Estimates, from a fitted model

The ML-estimated bandgap of ordered BaSe0.5S0.5 lies near 3.53 eV.
Keep in mind that the ML-estimated bandgap of Rb0.97Cs0.03Pb2Cl5 is 4.48 electron volts.